Calculated results with some random noise added

compound; system; functional; association energy (energy released on pairing) for Si_In⁺ + W_In³⁺ ⇌ (Si_In–W_In)⁴⁺ [eV]
bixbyite indium(III) oxide; W on the In site paired with Si on the In site (WIn–SiIn); approximate hybrid DFT (HSE06); 0.17